# Surrogate-model predictions for real and hypothetical materials

CsSbSeS (P21/m) by ML-HSE06 → estimated band gap 2.0 eV
amorphous SiO₂/HfO₂ interface modified by an oxide layer of 75 at.% Sc and 25 at.% Y on a cation basis by ML-r2SCAN (remark: a learned potential made the glass; this method failed a lab check; the HfO2 is largely crystalline) → threshold voltage shift -0.19 V
Cs2BiTeO4 (P1) by ML-DD-r2SCANH with spin-orbit coupling → estimated band gap 3.9 eV
a-Ta-Si-Hf-O (cation ratio Ta:Si:Hf = 36:33:31) by ML-r2SCAN with HSE06's shift (remark: a learned potential made the glass; this method failed a lab check) → estimated optical gap E_opt from Tauc extrapolation 5.1 eV
Ta₂O₅(100)/YInO₃(101̄0) by ML-r2SCAN+rVV10 (remark: this method failed a lab check) → work per unit area to separate the interface into two free surfaces 1.8 J m-2
a-Mg-Ti-Si-O (cation ratio Mg:Ti:Si = 52:31:17) by ML-r2SCAN (remark: a learned potential made the glass) → estimated band gap including tail states 3.3 eV
AlₓGa₁₋ₓN (x = 0.6875)/Mg₀.₁₂₅Cd₀.₁₂₅Zn₀.₇₅O, strained to Al₀.₅Ga₀.₅N (0001) by ML-HSE06 with spin–orbit coupling (remark: this method failed a lab check) → conduction band offset Ec(Mg₀.₁₂₅Cd₀.₁₂₅Zn₀.₇₅O) − Ec(Al₀.₆₈₇₅Ga₀.₃₁₂₅N) -1.4 eV
hexagonal beryllium telluride (P6₃mc), Beᵢ migration, ion charge: 2, path: the easiest by ML-r2SCAN on a learned potential's paths → Em 0.2 eV
triclinic GeBPO₅ (P1) by ML-r2SCAN → directionally averaged lattice thermal conductivity κl at 300 K for a monoisotopic composition (Peierls–Boltzmann equation, r2SCAN) 3.0 W/m·K
ZnGa2TeO6 (C2/c), at 300 K by ML-r2SCAN → lattice thermal conductivity κl in the absence of isotopic disorder 5 W/m·K
F-43m BN(110) on Pm-3m TlBr(110) by ML-r2SCAN+rVV10 (remark: this method failed a lab check) → work per unit area to separate the interface into two free surfaces 0.4 J m-2
triclinic CsAlAs₂S₅ (P1) by ML-r2SCAN → estimated band gap 2.3 eV
orthorhombic Sr₁₅B₅Sb₅N₆O₄ (Fmm2) by ML-r2SCAN+rVV10 → G-modulus 36 GPa
rhombohedral CsMg₂O₃ (R3̄m) by ML-HSE06 → estimated band gap 2.4 eV
rhombohedral InTi₂(PO₄)₃ (R3̄c) by ML-HSE06 → estimated band gap 3.3 eV
a-Zr-Al-O (cation ratio Zr:Al = 62:38) by ML-r2SCAN+rVV10 (remark: a learned potential made the glass) → formation energy E_f -3.5 eV atom⁻¹